At the ML-r2SCAN level, tetragonal Ba3Sn2PdPt2 (P4/nmm) shows a reflectance (633 nm) of 47 %.

At the ML-r2SCAN level, cubic Sc6Ir7Al16 (Fm-3m) shows a reflectance (633 nm) of 47 %.

According to ML-r2SCAN, rhombohedral Sr2Mg9In4CoP2 (R-3m) has a reflectance (633 nm) of 51 %.

At the ML-r2SCAN level, rhombohedral CaMg2ZnGa (R3m) shows a reflectance (633 nm) of 66 %.

At the ML-r2SCAN level, monoclinic Co3PdGe4 (Pm) shows a reflectance (633 nm) of 52 %.

At the ML-r2SCAN+rVV10 level, trigonal CrPdS2 (P3m1) shows a reflectance (633 nm) of 40 %.

According to ML-r2SCAN, Ta5Mo3 (P-3m1) has a reflectance (633 nm) of 55 %.

At the ML-r2SCAN level, orthorhombic B3Pd4Ag4 (Immm) shows a reflectance (633 nm) of 56 %.

At the ML-r2SCAN level, cubic YbZn4Cd (F-43m) shows a reflectance (633 nm) of 73 %.

According to ML-r2SCAN, orthorhombic Sr6Ag9PoAu3 (Pmmn) has a reflectance (633 nm) of 56 %.

At the ML-r2SCAN level, orthorhombic ScZr3N4 (Cmmm) shows a reflectance (633 nm) of 93 %.

At the ML-r2SCAN level, ScTiAuN (Cmcm) shows a reflectance (633 nm) of 51 %.

According to ML-r2SCAN, Rh4In3Al (P4/mmm) has a reflectance (633 nm) of 51 %.

At the ML-r2SCAN level, trigonal Sc3SrAl8 (P3m1) shows a reflectance (633 nm) of 57 %.

According to ML-r2SCAN, orthorhombic Zr2SbPS2 (Imm2) has a reflectance (633 nm) of 41 %.

At the ML-r2SCAN level, Ba2SrCu2 (P4/mbm) shows a reflectance (633 nm) of 59 %.

According to ML-r2SCAN, rhombohedral Ba2Ca6ZnAg3Mo9 (R-3m) has a reflectance (633 nm) of 55 %.

According to ML-r2SCAN, monoclinic Sc2Ga2Fe3 (C2/m) has a reflectance (633 nm) of 54 %.

According to ML-r2SCAN, CoCr2 (Fd-3m) has a reflectance (633 nm) of 66 %.

According to ML-r2SCAN, tetragonal Y2AgAu3Zn4 (P-4m2) has a reflectance (633 nm) of 76 %.

At the ML-r2SCAN level, rhombohedral Y8CAs3Se4 (R-3m) shows a reflectance (633 nm) of 20 %.

At the ML-r2SCAN level, tetragonal Ba3DyCd5B4W4 (P42/nmc) shows a reflectance (633 nm) of 52 %.

According to ML-r2SCAN, tetragonal TiNiZn2 (I4/mmm) has a reflectance (633 nm) of 51 %.

According to ML-r2SCAN, Ca14LaMg (P4/mmm) has a reflectance (633 nm) of 74 %.

At the ML-r2SCAN level, La3AuZn (Pmmn) shows a reflectance (633 nm) of 65 %.

At the ML-r2SCAN level, trigonal Nb3N2 (P-3m1) shows a reflectance (633 nm) of 59 %.

According to ML-r2SCAN, trigonal Sn4In2CO (P-3m1) has a reflectance (633 nm) of 58 %.

At the ML-r2SCAN level, rhombohedral Ta5Mo2 (R-3m) shows a reflectance (633 nm) of 54 %.

According to ML-r2SCAN, tetragonal ScPd3Si (P4mm) has a reflectance (633 nm) of 60 %.

According to ML-r2SCAN, Sc5ZrPt6 (I41/acd) has a reflectance (633 nm) of 64 %.

At the ML-r2SCAN level, Mn2Cu3Ni3 (P-4m2) shows a reflectance (633 nm) of 59 %.

According to ML-r2SCAN, monoclinic Zr2CuAs (P21/m) has a reflectance (633 nm) of 42 %.